Properties predicted by machine learning for materials that may not exist (not simulated directly).

ML-r2SCAN run on WCo4Pt5 (space group P4/mmm, no. 123) finished: plasma frequency ω_p = 5.22 eV
ML-HSE06 + spin-orbit coupling run on In0.25Al0.1875Ga0.5625As–ZnSe heterointerface on a (001) InP0.875Sb0.125 substrate (remark: this method failed a lab check) finished: valence band discontinuity ΔE_v (positive if higher in In0.25Al0.1875Ga0.5625As) = 0.68 eV
ML-r2SCAN+rVV10 run on Cs2BeSnTe4 (space group P-62m, no. 189), temperature: 300 finished: directionally averaged lattice thermal conductivity κ_l at room temperature for a monoisotopic composition (Peierls–Boltzmann equation, r2SCAN) = 0.59 W m-1 K-1
ML-r2SCAN run on (0001) ZrNbB2 surface (space group R-3m, no. 166) finished: electron work function = 3.96 eV